Surrogate-model predictions

ML-HSE06 predicts that the interstitial B atom in charge state +1 in Si2N2O (orthorhombic) has a migration barrier of 1.63 eV.
ML-r2SCAN predicts that Te_O bound to a nearest-neighbour O vacancy [-2] in Al2O3 (space group R-3c) (corundum) has a hopping barrier for long-range diffusion of 5.42 eV.
ML-predicted HSE06 predicts that Te on O's site next to Te on O's site in wurtzite ZnO (remark: shallow levels aren't counted) has a transition level above valence band (+1/0) of 0.93 eV.
surrogate HSE06 gives W in place of one Hf atom paired with a H_i interstitial in HfO2 (space group Pca21) (remark: shallow levels aren't counted) a ε(-4/-5) above the valence band maximum of 5.5 eV.
ML-predicted r2SCAN gives interstitial Re diffusion in SnO (space group P4/nmm) (tetragonal, charge +2) a diffusion barrier of 1.36 eV.
surrogate HSE06 gives substitutional P on the Si site directly beside Zr substituting for Si in β-Si3N4 (remark: shallow levels aren't counted) a transition level above valence band (-1/-2) of 4.73 eV.
surrogate HSE06 gives Ga substituting for Al next to Sb at an Al site in wurtzite AlN a binding energy of the neutral pair of 0.06 eV.
ML-predicted HSE06 predicts that Bi on C's site next to Zn on C's site in diamond has a binding energy associated with Bi_C(+1) + Zn_C(-1) → Bi_C–Zn_C(0) of 3.32 eV.
ML-HSE06 gives the nearest-neighbour pair of an interstitial Li atom and interstitial Cu in α-quartz SiO2 a charge-conserving binding energy for Cu_i(+1) + Li_i(+1) → Cu_i–Li_i(+2) of -0.99 eV.
ML-HSE06 predicts that the nearest-neighbour configuration of substitutional Al on the Si site and an extra F atom between lattice sites in 4H-SiC (remark: shallow levels aren't counted) has a depth of the 0/-2 level below the CBM of 1.55 eV.
ML-predicted HSE06 gives the nearest-neighbour configuration of one Cl atom in an interstitial position and As substituting for O in hafnon, HfSiO4 (remark: shallow levels aren't counted) a transition level above valence band (+6/+4) of 0.46 eV.
estimated HSE06 predicts that Be on La's site next to interstitial N in rhombohedral LaAlO3 (space group R-3c) has a binding energy of the pair in charge state -1 of 1.15 eV.
ML-HSE06 predicts that an Al atom occupying a Sn site next to Si in place of one O atom in rutile SnO2 has an energy lowering upon pairing, Al_Sn(-1) + Si_O(+4) → Al_Sn–Si_O(+3) of 2.97 eV.
ML-predicted HSE06 predicts that the F_N-Li_i pair in alpha-GaN has a binding energy, neutral complex from neutral partners of 0.44 eV.
surrogate HSE06 predicts that an interstitial Ga atom and Re at a site normally held by Ga on neighbouring sites in β-Ga2O3 has a binding energy (positive if they attract) (between neutral defects) of 1.11 eV.
ML-HSE06 predicts that Ge interstitial in charge state +4 in fluorite CaF2 has a migration barrier of 2.38 eV.
ML-predicted HSE06 predicts that Ge interstitial [+4] in YF3 (space group Pnma) (orthorhombic) has an activation energy for migration of 2.09 eV.
ML-HSE06 gives the Cu_Mo-P_S complex in 2H-MoS2 (space group P63/mmc) a binding energy (positive if they attract) (Cu_Mo(-1) + P_S(-1) → Cu_Mo–P_S(-2)) of 0.43 eV.
ML-HSE06 gives the Cr interstitial adjacent to C occupying one Ga site in zinc-blende GaAs (space group F-43m) a binding energy associated with C_Ga(+1) + Cr_i(0) → C_Ga–Cr_i(+1) of 0.78 eV.
estimated HSE06 gives O occupying one Ge site as a nearest neighbour of one Te atom in place of a host Ge atom in diamond-cubic Ge (space group Fd-3m) a fixed-charge binding energy (q = 0) of 2.25 eV.
ML-HSE06 predicts that the K_Zn-Sn_Zn complex in InGaZnO4 (space group P2/m) (an ordered alloy) has a binding energy for E_F pinned at mid-gap of 0.72 eV.
surrogate HSE06 gives the S_O-Sn_Mg complex in MgO (space group Fm-3m) a pair binding energy for a Fermi level at the valence band's top of -1.01 eV.
ML-estimated r2SCAN gives Pd on interstitial sites [+2] in La2O3 (space group P-3m1) (hexagonal) an activation energy for migration of 1.56 eV.
estimated HSE06 predicts that Lu replacing a Zr atom next to an extra, interstitial Ni atom in monoclinic ZrO2 (space group P21/c) has a neutral complex dissociation energy of 3.13 eV.